Surrogate-model predictions

| formula | symmetry | case | method | remark | result |
|---|---|---|---|---|---|
| monoclinic HfO2 | - | extra, interstitial iron atom beside a Sn_Hf substitution | ML-estimated HSE06 | shallow levels aren't counted | transition level above valence band (0/-2) 4.46 eV |
| rutile GeO2 | P42/mnm | Sc on Ge's site next to interstitial F | estimated HSE06 | shallow levels aren't counted | ε(+1/0) − E_V 0.22 eV |
| monoclinic ZrO2 | - | nearest-neighbour configuration of Ni at an interstitial site and W substituting for Zr | surrogate HSE06 | shallow levels aren't counted | location of ε(-1/-2) above the valence band edge 4.88 eV |
| 4H-carborundum | - | chlorine atom occupying a silicon lattice site next to a vanadium atom occupying a silicon lattice site | estimated HSE06 hybrid DFT | shallow levels aren't counted | charge-state transition level (0/+) referenced to the VBM 1.75 eV |
| silicon | - | K-on-Si substitution next to Ag substituting for Si | estimated HSE06 | shallow levels aren't counted | ε(+2/+1) above the valence band maximum 0.01 eV |
| hafnon, HfSiO4 | - | single As atom replacing Si and an interstitial Na atom on neighbouring sites | surrogate HSE06 | shallow levels aren't counted | transition level above valence band (0/-2) 5.94 eV |
| zircon (ZrSiO4) | - | one Fe atom in place of a host Si atom and the Fe_Si substitutional defect on neighbouring sites | estimated HSE06 | shallow levels aren't counted | E(+1/0) − E_VBM 0.95 eV |
| cubic BN | - | substitutional C on the B sublattice next to a Mn_i interstitial | estimated HSE06 | shallow levels aren't counted | ε(+1/0) − E_V 3.71 eV |
| alpha-Al2O3 | - | Fe on the Al sublattice adjacent to the Zr-on-Al substitution | ML-estimated HSE06 | shallow levels aren't counted | energy of the 0/-1 transition above the valence band top 6.32 eV |
| wurtzite ZnO | - | nearest-neighbor pair of a Cu_i interstitial and phosphorus substituting for zinc | ML-estimated HSE06 | shallow levels aren't counted | position of the +2/+1 level above the VBM 2.4 eV |
| α-quartz SiO2 | P3221 | Sn on Si's site next to interstitial Cr | surrogate HSE06 | shallow levels aren't counted | transition level for 0/-1 relative to the VBM 6.7 eV |
| wurtzite GaN | - | C at an interstitial site with F at a site normally held by N as its nearest neighbour | estimated HSE06 | shallow levels aren't counted | energy of the +4/+2 transition above the valence band top 0.1 eV |
| β-Ga2O3 | - | extra, interstitial Be atom paired with a Cr_i interstitial | ML-estimated HSE06 | shallow levels aren't counted | transition level above valence band (+2/0) 4.01 eV |
| HfZrO4 | Pc | single Mn interstitial next to substitutional Ga on the Hf site, an ordered alloy | ML-HSE06 | shallow levels aren't counted | thermodynamic +5/+4 level above the valence band 0.71 eV |
| bixbyite In2O3 | - | W on In's site next to interstitial Be | ML-HSE06 | shallow levels aren't counted | energy of the +4/+3 transition above the valence band top 2.16 eV |
| β-Si3N4 | - | H_i defect in the first coordination shell of the Be_i defect | ML-HSE06 | shallow levels aren't counted | location of ε(+3/+1) above the valence band edge 1.17 eV |